Estimates, from a fitted model

For each compound: ML-estimated specific resistance [microhm-centimetres]; ML-estimated temperature of fusion [K]; ML-estimated thermal conductivity [W/(m K)]
SrGa9Co2 is 24.7 1010 31.8
BaAuCd (Pnma) is 45.3 1023 17.0
YPd2Ge2 is 35.5 1636 23.7
CeI2In9 is 46.0 870 16.0
Er3Co29Si4Sn10 is 132 1455 6.1
Ag9La11Pt4 (Cmmm) is 98 1158 7.4
HfGe7Rh3 is 204 1431 4.15
NaLa is 34.5 806 23.6
Ca3Cu2Zn2Ti4 is 53 1000 15.4
CeB4Ni is 61 2061 13.3
Co0.95Pt0.05 is 9.5 1696 82
YTi4C4 is 44.8 2737 24.7
GdMn2Ir2C is 153 1812 7.9
Mg0.94I0.06 is 15.8 868 47.7
Al3B4Pt9 is 41.0 1478 20.1
HoCo2Si2C is 56 1832 17.6
Ti0.94Nb0.06 is 71 1707 14.2
Fe4Mo4Au11 is 81 1302 7.9
La2Mo2C3 is 140 2005 5.8
VFSi is 131 1478 5.8
TaTe is 199 1895 6.2
Mn1.11Rh0.02V is 78 1748 22.3
CdNb4S8 is 302 1622 2.03
NdB2Pd2C is 85 1916 14.5